Compound	Symmetry	System	Method	Remark	Result
(111)-oriented Sr2MgWO6 surface	P21/c, no. 14	-	ML-r2SCAN+rVV10	-	surface energy 1.5 J/m²
SrCN2	R-3m, no. 166	-	ML-GW (G0W0 from r2SCAN)	-	predicted band gap 5.6 eV
FeScOSe	P21/c	-	ML-r²SCAN	-	electronic permittivity by r2SCAN 10
(10-11)-oriented KMg4Sb3O12 surface	R3, no. 146	-	ML-r²SCAN	-	surface energy 1.2 J/m²
a-Si0.44Y0.29Al0.27O1.251N0.313	-	-	ML-r2SCAN with HSE06's shift	a learned potential made the glass; this method failed a lab check	predicted Tauc gap 5.1 eV
amorphous Si48Hf41Al11 oxide	-	-	ML-r2SCAN+rVV10	a learned potential made the glass	formation energy -3.3 eV/atom
ZrMoZn	R-3m	(10-14) surface	ML-RPBE	-	surface energy 1.8 J/m²
Ca3In2Ge2	Immm	-	ML-r²SCAN	-	resistivity at 300 K 59 μΩ cm